Estimates, from a fitted model

# ML-estimated band-gap energy [electron-volts]; ML-estimated thermal conductivity [W/(m K)]; ML-estimated bulk modulus [GPa]; ML-estimated Debye temperature [K]
Co2Cu2O5 | 1.03, 7.8, 177, 430
Cu3GeNaTe4 | 0.85, 1.13, 39.2, 185
GeIn2Se4 | 1.44, 0.80, 36.0, 192
Ba2Ag2PS5 | 2.75, 0.65, 47.3, 226
EuGa4Se4Sm2Te6 | 1.15, 0.83, 38.3, 190
Cs2Cu3GdTe4 | 1.37, 0.77, 28.5, 166
EuGa4O12Rb3 | 2.87, 2.43, 55, 294
Sr0.9Eu0.1S2 | 1.93, 1.55, 49.3, 272
AlBaInSe4 | 3.03, 0.87, 30.4, 200
NaSiAs | 1.23, 4.36, 41.4, 325
Cu6Pt9S12Sb8 | 0.68, 2.09, 101, 225
AgCu2O4P | 2.21, 1.14, 81, 287
Pb0.962B0.038O2 | 1.67, 7.7, 144, 294
AgCe2CsS4 | 1.96, 0.95, 42.1, 208
Ba0.95Sr0.05S | 3.75, 3.36, 47.1, 242
CdPd2Se3 | 0.72, 1.55, 72, 200